Estimates, from a fitted model

Columns: ML-estimated bandgap [electron-volts]; ML-estimated Youngs modulus [GPa]
NaBaP4 1.6 40.1
Li0.97Tl0.03AsSe2 1.2 35.3
Si0.05SnGe2.95Te4 0.53 42.6
Li2CdCN2 3.3 59
YbSmS3 1.8 92
IRb0.15Tl0.85 2.7 18.1
Ba3Er2(PSe4)4 2.2 37.4
BaZr2O5 4.8 183
La3Sc5O12 5.8 213
Cs2NiI4 1.6 11.8
La3Ag0.82Sn0.75Ge0.25S7 2.4 75
H6NaSb 3.3 17.8
Bi7S0.15O4.85F11 4.0 70
Ca2InSbO6 4.0 195
NaTl2BiS3 1.3 30.2
Zn0.99Cd0.01Te 2.3 60
ErPrO3 5.3 185
NaBa2FeO4 2.6 87
KErS1.99Te0.01 3.9 75
TlBiS3 1.1 41.5
Cd0.2In2.4Li0.04Na0.36Te4 1.1 28.9
Ba3V2(WO4)4 1.2 120
CdIn2PbS5 1.8 64
Zn0.19Cd0.81Te (F-43m) 1.6 41.5